Estimates for ideal, clean interfaces

According to ML-estimated r2SCAN+rVV10, a film of ZrNi3 (10-10) on TiNb3O6 (10-11) (remark: this method failed a lab check: work of separation) has a work of separation of 1.67 J m⁻². At the ML-estimated r2SCAN+rVV10 level, I4/mmm ZrAl3(001) on Fm-3m VH2(110) shows a work of separation of 2.67 J m⁻². At the ML-estimated r2SCAN+rVV10 level, a film of RbNdSe2 (0001) on hexagonal Si3N4 (10-10) shows a work of separation of 0.75 J m⁻². At the ML-estimated r2SCAN+rVV10 level, a film of CoSi2 (111) on Sb (01-15) shows a work of separation of 1.22 J m⁻².